Surrogate-model predictions

ML-predicted r2SCAN+rVV10 predicts that Ca (001) deposited on corundum-type Al2O3 (11−20) (remark: this method failed a lab check: a work of adhesion's change between two substrates) has a work of separation of 1.46 J/m². ML-predicted r2SCAN+rVV10 predicts that a film of tetragonal CoSn2 (101) on tetragonal Ta5Si3 (211) has a work of separation of 2.57 J/m². ML-predicted r2SCAN+rVV10 gives a film of rutile IrO2 (110) on monoclinic Ni3Sn4 (001) a work of separation of 2.36 J/m². ML-predicted r2SCAN+rVV10 predicts that La(001) on B-ended W2B(001) (CuAl2 structure) (remark: this method has passed no lab check, and failed one on pairs that react) has a work of separation of 3.09 J/m². ML-predicted r2SCAN+rVV10 predicts that P4/mmm SrNb4O6(001) on P63/mmc AgAlO2(10-10) (remark: this method failed a lab check: work of separation) has a work of separation of 1.14 J/m². ML-predicted r2SCAN+rVV10 predicts that a film of cubic ScAl3 (110) on hexagonal BaAg5 (0001) has a work of separation of 1.97 J/m². ML-predicted r2SCAN+rVV10 gives Cu (111) deposited on ZnWO4 (010) (remark: this method failed a lab check: a work of adhesion's change between two substrates) a work of separation of 0.75 J/m². ML-predicted r2SCAN+rVV10 predicts that a film of rhombohedral KLaO2 (0001) on hexagonal LaSeF (10-12) has a work of separation of 0.4 J/m².